Surrogate-model predictions for possibly hypothetical materials (not first-principles results):

ML-r2SCAN + spin-orbit coupling run on Ag2 Ba1 O4 (space group I4_1/a, tetragonal) finished: spin-splitting parameter α of the valence band = 0.0000 eV Å
ML-r2SCAN and r2SCAN+rVV10 run on At6 Li3 Lu1 (space group C2/m, monoclinic) finished: R (below Eg) = 0.132
ML-r2SCAN+rVV10 run on cubic Pt (100) deposited on cubic Ir3Ge7 (100) finished: work function of the film minus that of the substrate = 1.21 eV
ML-r2SCAN+rVV10 shifted to the HSE06 gap run on C6H14BrEuN10O7 (space group P-1, triclinic) finished: long-wavelength birefringence = 0.245
ML-r²SCAN run on Ga2 Mn2 Y1 (space group I4/mmm, tetragonal) finished: magnetization M = 0.000 μ_B/atom
ML-r2SCAN + spin-orbit coupling run on As4 H2 O14 Ra1 Si1 (space group P-1, triclinic) finished: spin-splitting parameter α of the valence band = 0.0000 eV Å
ML-r²SCAN run on Ba1 P2 Pd8 (space group C2/m, monoclinic) finished: interband part of Im ε(ω) at a photon energy of 0.75 eV = 42.5
ML-r2SCAN shifted to the HSE06 gap run on F9 Hg2 Mg1 Rb3 (space group P-3m1, trigonal) finished: predicted absorption onset energy minus bandgap = 1.004 eV